Output of a DFT surrogate (not first-principles results).

K2CeCl8 in C2/m
functional: ML-r2SCAN
r2SCAN gap without the coupling: 1.65 eV

AgBSe2 in C2/m
functional: ML-r2SCAN
r2SCAN gap without the coupling: 1.12 eV

ZrSi3SnSe7O2 in Pmmn
functional: ML-r2SCAN
r2SCAN gap without the coupling: 1.77 eV

Ca2Lu2HfCdS8 in P-1
functional: ML-r2SCAN
r2SCAN gap without the coupling: 2.00 eV

LuSbSe3 in P2_1/m
functional: ML-r2SCAN
r2SCAN gap without the coupling: 1.03 eV

Tl2Hf(PO3)2 in R-3m
functional: ML-r2SCAN
r2SCAN gap without the coupling: 3.48 eV

LuTaP4O14 in C2/c
functional: ML-r2SCAN
r2SCAN gap without the coupling: 4.14 eV

Mg3SrBr8 in R-3m
functional: ML-r2SCAN
r2SCAN gap without the coupling: 4.85 eV

ScGa2AlO6 in R3
functional: ML-r2SCAN
r2SCAN gap without the coupling: 4.72 eV

Cs2ZnSn in Cmcm
functional: ML-r2SCAN
r2SCAN gap without the coupling: 0.67 eV

BiAsSe3 in P2_1/m
functional: ML-r2SCAN
r2SCAN gap without the coupling: 0.54 eV

Sn(AlF4)F in Cc
functional: ML-r2SCAN
r2SCAN gap without the coupling: 4.70 eV

RaSr2Nb2ZnO9 in Cc
functional: ML-r2SCAN
r2SCAN gap without the coupling: 3.09 eV

RbKCeCl6 in P-31c
functional: ML-r2SCAN
r2SCAN gap without the coupling: 1.98 eV

Ga8Te9Se3 in R-3m
functional: ML-r2SCAN
r2SCAN gap without the coupling: 0.58 eV

CsZr2Cl9 in P2/c
functional: ML-r2SCAN
r2SCAN gap without the coupling: 3.86 eV

SiOI2 in P212121
functional: ML-r2SCAN
r2SCAN gap without the coupling: 3.77 eV

Rb4BiSbI2 in P2/m
functional: ML-r2SCAN
r2SCAN gap without the coupling: 0.94 eV

Sr11La2Sb6N4 in F-43m
functional: ML-r2SCAN
r2SCAN gap without the coupling: 0.69 eV

RbLiP2O6 in Fdd2
functional: ML-r2SCAN
r2SCAN gap without the coupling: 6.20 eV

Ba2SO4 in C2
functional: ML-r2SCAN
r2SCAN gap without the coupling: 3.75 eV

C12H14V2O4S in Pc
functional: ML-r2SCAN
r2SCAN gap without the coupling: 2.23 eV

PbSn4Te5 in R-3m
functional: ML-r2SCAN
r2SCAN gap without the coupling: 0.21 eV

Hf2Mn4O9 in Pnma
functional: ML-r2SCAN
r2SCAN gap without the coupling: 0.75 eV

N14Ag26MgO20S2 in P-1
functional: ML-r2SCAN
r2SCAN gap without the coupling: 0.85 eV

LaBe3P3 in Pnma
functional: ML-r2SCAN
r2SCAN gap without the coupling: 0.38 eV

NaBe2PbAuS4 in P2_1
functional: ML-r2SCAN
r2SCAN gap without the coupling: 1.86 eV

Ba4AsBr5 in C2/m
functional: ML-r2SCAN
r2SCAN gap without the coupling: 1.83 eV

CuPS4 in C2/c
functional: ML-r2SCAN
r2SCAN gap without the coupling: 0.87 eV

Ba3Nd2Tm2WO13 in P2/m
functional: ML-r2SCAN
remark: 4f levels left out
r2SCAN gap without the coupling: 2.29 eV

H10C9O3 in I4_1/a
functional: ML-r2SCAN
r2SCAN gap without the coupling: 4.25 eV

Cs3SbBr2I6 in C2/m
functional: ML-r2SCAN
r2SCAN gap without the coupling: 0.46 eV